Estimated by a model fitted to DFT

Q: What does ML-predicted HSE06 give for a tungsten atom occupying a hafnium lattice site neighboring iron in an interstitial position in hafnium(IV) oxide (space group Pca21)?
A: The binding energy of the complex ((W(Hf)-Fe(i))^{3-} formed from W(Hf)^{3-} + Fe(i)^{0}, positive means attraction) is 1.04 eV.